Properties predicted by machine learning (not first-principles results).

- At2 Ti1 in P6_3/mmc, hexagonal, temperature: 300: ML-r2SCAN+D4 isotopically pure average lattice thermal conductivity at room temperature (r2SCAN, BTE) 4 W m⁻¹ K⁻¹